Predictions of a model fitted to DFT (not calculations).

We ran ML-r2SCAN, quasi-harmonic to first order on trigonal Ta4Cu3Al4C2 (P-3m1, trigonal) and found that its r²SCAN orientation-averaged coefficient of linear thermal expansion at room temperature is 9 10⁻⁶/K.
We ran ML-r2SCAN, quasi-harmonic to first order on trigonal ScTi2N3 (P-3m1, trigonal) and found that its r²SCAN orientation-averaged coefficient of linear thermal expansion at room temperature is 7 10⁻⁶/K.
When tetragonal AgAlS2 (I-42d, tetragonal) is calculated with ML-DFT (r2SCAN), the mean linear CTE at room temperature is 6 10⁻⁶/K.
When tetragonal Rh2IrAl3 (P4/mmm, tetragonal) is calculated with ML-r2SCAN, quasi-harmonic to first order, the r²SCAN orientation-averaged coefficient of linear thermal expansion at room temperature is 8 10⁻⁶/K.
When monoclinic InSI (P21/c, monoclinic) is calculated with ML-r2SCAN+rVV10, quasi-harmonic to first order, the r²SCAN orientation-averaged coefficient of linear thermal expansion at room temperature is 22 10⁻⁶/K.
We ran ML-r2SCAN, quasi-harmonic to first order on Rh2Si2O7 (C2/c) and found that its r²SCAN orientation-averaged coefficient of linear thermal expansion at room temperature is 3 10⁻⁶/K.
When cubic As2MgSi (P-43m, cubic) is calculated with ML-r2SCAN, quasi-harmonic to first order, the r²SCAN orientation-averaged coefficient of linear thermal expansion at room temperature is 5 10⁻⁶/K.
When Ba2SiP4 (Pnma) is calculated with ML-r2SCAN+rVV10, quasi-harmonic to first order, the r²SCAN orientation-averaged coefficient of linear thermal expansion at room temperature is 13 10⁻⁶/K.
We ran ML-r2SCAN, quasi-harmonic to first order on hexagonal HgNbS2 (P63/mmc, hexagonal) and found that its r²SCAN orientation-averaged coefficient of linear thermal expansion at room temperature is 14 10⁻⁶/K.
When monoclinic AuAl2AsSe2 (P21, monoclinic) is calculated with ML-DFT (r2SCAN), the mean linear CTE at room temperature is 7 10⁻⁶/K.
When triclinic Cr11Si12Te12W (P-1, triclinic) is calculated with ML-r2SCAN, quasi-harmonic to first order, the r²SCAN orientation-averaged coefficient of linear thermal expansion at room temperature is 11 10⁻⁶/K.
We ran ML-DFT (r2SCAN) on tetragonal Sr5Ge3 (I4/mmm, tetragonal) and found that its mean linear CTE at room temperature is 16 10⁻⁶/K.